Crystal	Space group	System	Method	Result
Cu2BAlSe4	P1	-	ML-r2SCAN	electron polaron mass 0.219 m_e
Pt2VGa	I4/mmm	-	ML-r2SCAN	unscreened plasma energy of free electrons 2.79 eV
La4PtPS2	P2/m	-	ML-r2SCAN	hydrostatic bulk modulus 73 GPa
LiZr(CO3)(AsO4)	P-1	-	ML-r2SCAN shifted to the HSE06 gap	predicted onset above band gap 0.136 eV
LaCoC2	Cmcm	-	ML-r2SCAN	size of the spin polarisation at Fermi level 0.4 %
ZrPdO4	C2/m	absolute temperature 300 K	ML-r2SCAN+U	frequency below which heat is carried (90%) 215 cm-1
KMgZrF7	Cmcm	-	ML-r2SCAN+U shifted to the HSE06 gap	refractive index at long wavelengths 1.449
SnGeSe	Pna2_1	-	ML-r2SCAN	Young's modulus 40.4 GPa
Ba3DyPd	P4_2/m	-	ML-r2SCAN	density 5.13 g/cm³
PdS2O7	P21/c	-	ML-r2SCAN+U	elastic constant (C44) 24.3 GPa
barium thiosilicate	Ama2	(100)-oriented surface	ML-r2SCAN+rVV10	predicted gap at face 3.26 eV
LaSn4	C2/m	-	ML-r2SCAN	states at the Fermi level 0.450 per eV per atom
CaTeO4	I41/a	at 300 K	ML-r2SCAN	median free path (heat carriers) 14.1 nm
H3P4S3I3	Pnma	-	ML-r2SCAN + SOC	valence spin splitting coefficient α 0.0000 eV Å
Sc2InCoAuN2	P4/mmm	-	ML-r2SCAN	mean sound speed 3.39 km/s
Mn2MoFe2	P4/mbm	-	ML-r2SCAN	universal anisotropy index 0.65
BaAg2CuF6	P2_1/c	-	ML-r2SCAN	magnetisation 0.086 T
Pb8H4CuN2O4	Pnma	-	ML-r2SCAN+rVV10	predicted least direct gap slope with log volume 1.84 eV
SrLa2PtO5	P4/mbm	-	ML-r2SCAN	hole polaron binding 225 meV
zinc thiogallate (100) (I-4)/silicon(100) (Fd-3m) interface, coincidence cell 4	-	-	ML-r2SCAN+rVV10 with HSE06 band edges	conduction offset (film less substrate) 0.99 eV
BaY2Te4	Cmcm	-	ML-r2SCAN+rVV10	elastic constant (C12) 31 GPa
Ca2NiBi2	Cmc21	-	ML-r2SCAN+rVV10	permittivity at 633 nm (ε1) 5.2
CaAgP	P-62m	-	ML-r2SCAN	cohesive energy 3.64 eV/atom
Sr3Sb2Ge	Cmcm	-	ML-r2SCAN	elastic constant (C66) 23.0 GPa